Calculated results with some random noise added

When Mg on C's site next to interstitial H in diamond (C) is calculated with approximate HSE06, the (+1/0) level measured from the valence band maximum is 1.58 eV.